Every entry in this file is a machine-learned estimate of what the listed functional would return, not a calculated or measured result. Some random noise has been added.

With exchange and correlation described by estimated r2SCAN, the work of separation after relaxation for a film of Au(001) on HfO2(-111) (baddeleyite structure) with Cl at 1/3 monolayer coverage at the interface (remark: not checked against measurements) is 0.0 J/m².
The estimated r2SCAN data give the relaxed separation work for an overlayer of Pd(001) on rock salt-type NbN(001) with an amount of N equivalent to 1 ML at the buried interface (remark: not checked against measurements) as 0.9 J/m².
For interstitial Sc immediately neighbouring interstitial Ni in hafnon, HfSiO4, the binding energy (energy released when two neutral defects form a neutral pair) expected from estimated HSE06 is about 1.2 eV.
Note on a single Ga atom replacing Zr directly beside a vacancy on the O sublattice in zircon, ZrSiO4: neutral binding energy (referenced to the two isolated neutral defects, positive if pairing is favoured) with estimated HSE06 is 4.2 eV.
The estimated r2SCAN segregation energy (minimum dopant energy over interface sites minus its energy within the semiconductor) for the O interstitial at the interface of Nb2Se on Si(001) (remark: an idealized interface) is -1.6 eV.
Note that the estimated HSE06 pairwise binding energy for Sr on a host lattice site with P at a site normally held by Si as its nearest neighbour in silicon (remark: all defects neutral) is 2.1 eV.
With the estimated HSE06 functional, the pairing energy (isolated neutral defects minus neutral pair, positive if bound) for a single Co interstitial immediately neighbouring Y on a host lattice site in Si (Fd-3m) works out to 2.27 eV.
The interfacial work of separation obtained with estimated r2SCAN+rVV10 for an overlayer of Rh(001) on HfO2(100) (polar orthorhombic hafnia structure) with Mg impurities at 6.9e14 cm⁻² at the buried interface (remark: this method failed a lab check: a work of adhesion's change between two substrates) is 1.62 J/m².
Estimated r2SCAN+rVV10 predicts the work of separation (relaxed separated slabs minus the joined interface, per unit area, with the impurity on its preferred side) for ZrSiO4(100) (zircon structure) covered first with S at 7.6 atoms per nm² and then with Co(0001) (remark: this method failed a lab check: a work of adhesion's change between two substrates) to be about 0.4 J/m².
For the binding energy (drop in energy from two distant neutral defects to one neutral pair) of Sr on the Ge sublattice and substitutional As on the Ge site side by side in SiGe, estimated HSE06 yields 1.4 eV.
Our estimated r2SCAN+rVV10 estimate of the relaxed separation energy per unit area for the Sc(0001)/B-ended aluminium diboride-type ZrB2(0001) junction incorporating an amount of H equivalent to 0.71 ML (remark: this method has passed no lab check, and failed one on pairs that react) is about 7.2 J/m².
The value we adopt for the estimated r2SCAN+rVV10 work of separation of Au(111) on rhombohedral trifluoride-type AlF3(01-12) with S at 1/3 monolayer coverage where the two meet (remark: this method failed a lab check: a work of adhesion's change between two substrates) is 0.25 J/m2.
As for the Cd(0001)/B-ended aluminium diboride-type AlB2(0001) boundary decorated with 1.8 atoms/nm² of F (remark: this method has passed no lab check, and failed one on pairs that react), the interfacial work of separation with estimated r2SCAN+rVV10 comes out at 1.0 J/m2.
If you need the minimum segregation energy (interface minus semiconductor interior, at the most favourable site) for interstitial Ta at the Y5Ge3/Ge(111) interface (remark: an idealized interface), estimated r2SCAN gives -3.1 eV.
In the estimated r2SCAN+rVV10 description of the In(101)/Al-ended 211 MAX-type Ta2AlC(0001) interface with Cr at 2/3 monolayer coverage (remark: this method has passed no lab check, and failed one on pairs that react), the separation energy per unit area (after relaxation, impurity kept on the side that minimizes the energy) is 2.50 J/m².
The estimated r2SCAN result for the interfacial work of separation (both surfaces relaxed, impurity retained by the one that binds it more strongly) of the RuAl(110)/ReB2(11-20) (rhenium diboride structure) junction incorporating Mn at a dose of 1.3e15 cm^-2 (remark: not checked against measurements) is about 4.24 J/m².
